Estimates for ideal, clean interfaces

MgCu2-type HfMo2(111) on top of cubic HoTl(110); surrogate r2SCAN+rVV10; W_sep 3.39 J m-2
cubic SiGe(110) on top of hexagonal Si3N4(10-10); surrogate r2SCAN+rVV10; W_sep 2.16 J m-2
Fm-3m Ag(111) on Pm-3m RuAl(111); surrogate r2SCAN+rVV10; W_sep 2.73 J m-2
Cd(0001) on Si-terminated Ti3SiC2(0001); surrogate r2SCAN+rVV10 (remark: this method has passed no lab check, and failed one on pairs that react); W_sep 1.45 J m-2
I4/mmm Rb2HgO2(001) on Fm-3m Rb2Te(110); surrogate r2SCAN+rVV10; W_sep 0.19 J m-2
Pca21 Bi2MoO6(100) on Cmc21 SrBi2Ta2O9(100); surrogate r2SCAN+rVV10; W_sep 0.91 J m-2
Fm-3m HoTe(100) on Fd-3m MgCu2(100); surrogate r2SCAN+rVV10; W_sep 1.5 J m-2
Fm-3m Al(111) on P4/mmm K2PdCl4(100); surrogate r2SCAN+rVV10 (remark: this method failed a lab check: work of separation); W_sep 0.4 J m-2